Output of a DFT surrogate for materials that may not exist (not first-principles results):

[ML-r²SCAN+U] Br6 Cl3 Cs1 W3 in C2/c: electron effective mass along c = 8.4 m_0
[ML-r2SCAN] K3 O8 Te2 Tl1 in P-3m1: electron effective mass along c = 0.90 m_0
[ML-r²SCAN+rVV10] Br1 Cl6 Nb3 S1 in P3m1: electron effective mass along c = 2.17 m_0
[ML-r²SCAN+U] B3 Bi1 O7 Zn1 in Aem2: electron effective mass along c = 0.66 m_0
[ML-r2SCAN] Bi2 O10 P1 Pt1 Sb1 in P21212: electron effective mass along c = 1.34 m_0
[ML-r2SCAN] Ag10 Mn2 S13 Sb4 in P-1: electron effective mass along c = 0.81 m_0
[ML-r²SCAN+rVV10] F7 Na2 Os1 in P-1: electron effective mass along c = 17.2 m_0
[ML-r2SCAN] O12 P3 Ta1 Zr1 in Pc: electron effective mass along c = 3.0 m_0
[ML-r2SCAN] Sr2YGaO5 in Cmc21: electron effective mass along c = 0.45 m_0
[ML-r2SCAN] K1 O1 P1 Th1 in P4/nmm: electron effective mass along c = 2.28 m_0
[ML-r²SCAN+rVV10] RaAl2Te4 in I422: electron effective mass along c = 0.283 m_0
[ML-r2SCAN] alpha-barium hexafluorozirconate: electron effective mass along c = 9.4 m_0